Estimates, from a fitted model

For each compound: ML-estimated band gap [eV]; ML-estimated highest phonon frequency [cm-1]; ML-estimated thermal conductivity [W/(m K)]; ML-estimated linear thermal expansion coefficient [10⁻⁶ K⁻¹]
Sr3In2N4 1.50 569 3.7 11.5
Ba2ZnSO6 5.51 1027 2.0 15.6